Machine-learning estimates, not calculations

According to estimated r²SCAN+rVV10, sulvanite-type Cu₃VSe₄ (100) on top of tetragonal HfO₂ (001) has a work of separation of 0.68 J/m^2.

At the estimated r²SCAN+rVV10 level, tetragonal Hf₅Te₄ (110) on top of rock-salt NaI (100) (remark: this method failed a lab check: work of separation) shows a work of separation of 0.34 J/m^2.